Within ML-r2SCAN meta-GGA, the (310) Zn₂Ga₃Si₃Ge₂N₁₁ surface in C2 is found to have an ionization energy of 5.58 eV.